ML estimates for known or invented materials (not first-principles results):

bilayer LiB(OH)4 by ML-r2SCAN+rVV10 (remark: this method failed a lab check) -> interfacial work of separation 0.574 J/m2
BL Sb2Te2S by ML-r2SCAN+rVV10 (remark: this method failed a lab check) -> interfacial work of separation 0.309 J/m2
BL MgBr2 by ML-r2SCAN+rVV10 (remark: this method failed a lab check) -> interfacial work of separation 0.175 J/m2
BL TaRuSe4 by ML-r2SCAN+rVV10 (remark: this method failed a lab check) -> interfacial work of separation 0.360 J/m2
BL Mo6ZnTe6 by ML-r2SCAN+rVV10 (remark: this method failed a lab check) -> interfacial work of separation 0.335 J/m2
BL AlP2Se4Cl by ML-r2SCAN+rVV10 (remark: this method failed a lab check) -> interfacial work of separation 0.245 J/m2
bilayer LuBr3 by ML-r2SCAN+rVV10 (remark: this method failed a lab check) -> interfacial work of separation 0.180 J/m2
BL Nb2CSe2 by ML-r2SCAN+rVV10 (remark: this method failed a lab check) -> interfacial work of separation 0.386 J/m2
BL TiOI2 by ML-r2SCAN+rVV10 (remark: this method failed a lab check) -> interfacial work of separation 0.233 J/m2
bilayer ZnI2 by ML-r2SCAN+rVV10 (remark: this method failed a lab check) -> interfacial work of separation 0.189 J/m2
BL KTi3H3O3 by ML-r2SCAN+rVV10 (remark: this method failed a lab check) -> interfacial work of separation 0.426 J/m2
BL CuBr(OF) by ML-r2SCAN+rVV10 (remark: this method failed a lab check) -> interfacial work of separation 0.313 J/m2